Estimates, from a fitted model

Table. ML-estimated energy gap [eV].
FeAgSb<sub>3</sub>S<sub>6</sub> 1.00
Ca<sub>2</sub>TiGeO<sub>6</sub> 3.29
SnSe<sub>0.33</sub>S<sub>0.67</sub> 1.02
Gd<sub>2</sub>Fe<sub>2</sub>As<sub>2</sub>S<sub>11</sub> 1.50
B<sub>3</sub>Te<sub>2</sub>NO<sub>11</sub> 3.60
Tl4Pb0.85Sn0.15Se3 0.39
Pb<sub>0.36</sub>Mn<sub>0.04</sub>Ca<sub>0.3</sub>Sr<sub>0.3</sub>MoO<sub>4</sub> 2.98
Cu<sub>2</sub>O<sub>0.66</sub>N<sub>0.34</sub> 1.97